Estimates, from a fitted model

Columns: ML-estimated band gap [electron volts]; ML-estimated bulk modulus [GPa]
Re₂AlCl₄, 2.5 28.5
NiCeLa₂Se₆, 0.45 72
DyRbSiSe₄, 2.6 24.1
RuSe₀.₄₆S₁.₄₉, 1.3 177
ZnLi₂F₄, 8.4 62
MnCaNa₃N₃, 1.0 57
Cu4Ge3S14, 1.9 38.4
La₀.₁Fe₄Bi₁.₉O₉, 2.1 90
Sr₃Bi₁.₀₀₇Al₀.₀₅₃N₀.₉₇O₀.₀₅, 0.9 50
Pr₃In₉CdSe₁₉, 1.4 46.8
Ba₀.₉₉Eu₀.₀₁Al₁₂O₁₉, 7.3 191
SnHfTe₄, 0.40 28.1
Zn₀.₁₉₈Ni₀.₇₉₂O, 3.7 185
Al₂FeS₃.₅₅Se₀.₄₅, 1.9 60
LaCsSe₂, 3.2 33.6
Zn₀.₄₉Cd₂.₅₁P₂, 0.8 65
Pb₀.₉₈Sr₀.₀₂S, 0.45 54
MgTi₂NiO₅.₃S₀.₇, 1.9 146
Nd1.4O6Pr0.6Te, 3.9 133
K₂ZnSi₂Se₆, 2.9 21.1
Cd₂Rb₃Cl₇, 4.9 23.5
BaSb₂Te, 0.54 31.7
CoY₃O₆, 2.5 157
Ca2ZnAs2, 1.5 53